Output of a DFT surrogate for known or invented materials (not calculations)

When 2L-MnSe<sub>2</sub> is calculated with ML-r2SCAN+rVV10 (remark: this method failed a lab check), the work of separation is 0.316 J m-2.
When LiAl3GaPtO8 (P1) is calculated with ML-r2SCAN, the clamped-ion permittivity ε<sub>∞</sub> computed with the r2SCAN functional is 4.64.
When the H interstitial (H<sub>i</sub>) in trigonal Ga3 O14 Sb1 Si2 Sr3 (P321) (in the growth that favours it most) is calculated with ML-r2SCAN with HSE06 band edges (remark: further charges may be stable), the formation energy (E<sub>F</sub> = E<sub>g</sub>/2) is 0.47 eV.
When amorphous Sb84Mg16 oxide is calculated with an ML model of a learned potential, the volumetric mass density is 4.30 g/cc.
When melt-quenched amorphous Ge<sub>0.43</sub>In<sub>0.36</sub>Ga<sub>0.21</sub>O<sub>1.715</sub> is calculated with ML-r2SCAN (remark: a learned potential made the glass), the static relative permittivity is 11.5.
When a-As<sub>12</sub>Ga<sub>64</sub>Sb<sub>24</sub> is calculated with ML-HSE06 (remark: a learned potential made the glass), the predicted E<sub>g</sub> (without band tails) is 1.63 eV.
When orthorhombic Br4 Rb2 Sr1 (Pbam) is calculated with ML-r2SCAN, the m<sub>h</sub>* is 3.7 m_0.
When monolayer GeSe on Cu(111) is calculated with ML-r2SCAN+rVV10 with HSE06 band edges (remark: this method failed a lab check), the n-type barrier height is 0.93 eV.
When melt-quenched amorphous C<sub>68</sub>H<sub>13</sub>Nb<sub>8</sub>O<sub>11</sub> (density 1.885 g/cm³) is calculated with ML-r2SCAN+rVV10 (remark: a learned potential made the glass), the ΔE<sub>form</sub> is -0.14 eV/atom.
We ran ML-r2SCAN+rVV10 on the B-terminated MoB<sub>2</sub>(0001)/Ga(010) interface (remark: this method failed a lab check) and found that its work of separation is 2.29 J m-2.
When a stack with a mixed oxide of dysprosium (50%) and protactinium (50%) between amorphous SiO<sub>2</sub> and amorphous HfO<sub>2</sub> is calculated with ML-r2SCAN (remark: a learned potential made the glass; this method failed a lab check; the HfO2 is largely crystalline), the ΔVt is -0.183 V.
When Ge(110) grown on Si<sub>2</sub>N<sub>2</sub>O(110) is calculated with ML-r2SCAN+rVV10 (remark: this method failed a lab check), the work of separation is 1.37 J m-2.
We ran ML-r2SCAN+rVV10 on orthorhombic Bi1 Ca1 Li1 (Pnma) and found that its bulk elastic modulus is 37.0 GPa.
When a substitutional F impurity at the S site (FS) in tetragonal ordered Cd<sub>0.5</sub>Zn<sub>0.5</sub>S (P-4m2) is calculated with an ML model of the study of a defect (r2SCAN, against HSE06's band edges, with one trapped carrier's self-interaction removed) (remark: further charges may be stable), the defect formation energy at mid-gap under the most favorable growth conditions is 0.64 eV.
When melt-quenched amorphous Al<sub>14</sub>Ga<sub>16</sub>Ge<sub>31</sub>Se<sub>39</sub> is calculated with an ML model of a learned potential, the volumetric mass density is 4.48 g/cc.
We ran ML-r2SCAN on the (10-13) surface of trigonal Cl1 Ge1 O6 Rb1 (P312) and found that its ionization potential is 6.63 eV.